Surrogate-model predictions

| compound | space group | system | functional | remark | result |
|---|---|---|---|---|---|
| rutile SnO2 | P42/mnm | Be at a site normally held by Sn paired with a single Be atom replacing Sn at nearest-neighbour distance | ML-predicted HSE06 | shallow levels aren't counted | transition level for +1/0 relative to the VBM 0.43 eV |
| diamond cubic Si | - | P occupying one Si site adjacent to a single Si interstitial | ML-predicted HSE06 | shallow levels aren't counted | +3/+1 charge-state transition energy above the VBM 0.03 eV |
| bulk hexagonal BN | - | extra Cr atom between lattice sites immediately neighbouring an empty B lattice site | estimated HSE06 | shallow levels aren't counted | transition level above valence band (-1/-2) 5.46 eV |
| monoclinic ZrO2 | - | substitutional Ge on the Zr sublattice next to an extra, interstitial C atom | surrogate HSE06 | shallow levels aren't counted | thermodynamic +2/0 level above the valence band 3.08 eV |
| monoclinic HfO2 | - | lithium at a hafnium site next to sulfur at an oxygen site | ML-HSE06 | shallow levels aren't counted | ε(+3/+1) referenced to the valence band edge 1.88 eV |
| wurtzite GaN | - | nearest-neighbour configuration of interstitial Na and a single Cl interstitial | estimated HSE06 | shallow levels aren't counted | +2/+1 thermodynamic level (from VBM) 1.96 eV |
| β-Si3N4 | - | La_Si substitution next to Si on the N site | surrogate HSE06 | shallow levels aren't counted | transition level above valence band (+1/0) 2.23 eV |
| rock-salt MgO | - | Fe_Mg-Na_i pair | ML-estimated HSE06 | shallow levels aren't counted | 0/-1 thermodynamic level (from VBM) 6.25 eV |
| bixbyite In2O3 | - | complex of nickel on the indium site and a missing indium atom | ML-HSE06 | shallow levels aren't counted | thermodynamic charge transition level (+2/+1) from the valence band 0.51 eV |
| α-quartz GeO2 | - | Cl_O-N_O pair | surrogate HSE06 | shallow levels aren't counted | ε(+1/0) − E_V 2.33 eV |
| α-Al2O3 | - | substitutional titanium on the aluminum sublattice beside beryllium substituting for aluminum | ML-predicted HSE06 | shallow levels aren't counted | location of ε(+1/0) above the valence band edge 0.69 eV |
| anatase TiO2 | - | nearest-neighbour configuration of the La-on-Ti substitution and Ta at a site normally held by Ti | surrogate HSE06 | shallow levels aren't counted | +3/+2 ionization level above the VBM 0.57 eV |
| Si2N2O | Cmc21 | nearest-neighbour configuration of the Cr interstitial and substitutional Lu on the Si site | surrogate HSE06 | shallow levels aren't counted | ε(+2/+1) − E_V 0 eV |
| CaF2 | Fm-3m | extra O atom between lattice sites with Al on the Ca sublattice as its nearest neighbour | ML-HSE06 | shallow levels aren't counted | transition level above valence band (+1/0) 3.54 eV |
| hafnon, HfSiO4 | - | carbon atom at an interstitial site beside zirconium substituting for silicon | ML-HSE06 | shallow levels aren't counted | +2/+1 thermodynamic level (from VBM) 2.86 eV |
| bixbyite Sc2O3 | - | Hf on the Sc sublattice as a nearest neighbour of one Si atom in place of a host O atom | ML-HSE06 | shallow levels aren't counted | thermodynamic +1/0 level above the valence band 3.29 eV |
| 4H-SiC | - | F_Si-V_C pair | ML-HSE06 | shallow levels aren't counted | location of ε(+2/+1) above the valence band edge 0.96 eV |
| zinc-blende InP | - | Ni at an interstitial site next to Ti substituting for In | estimated HSE06 | shallow levels aren't counted | +1/0 charge-state transition energy above the VBM 0.96 eV |